Estimates, from a fitted model

Likewise, YPdP possesses an ML-estimated thermal conductivity of 5.9 W/(m K).